These calculated values have been blurred a little, so none is exact

- 4H-SiC (P63mc), P on C's site next to interstitial O: approximate HSE06 hybrid DFT (remark: P_C–O_i(+1) is lower with its parts further apart) binding energy (> 0 is attractive) for EF at the VBM -0.32 eV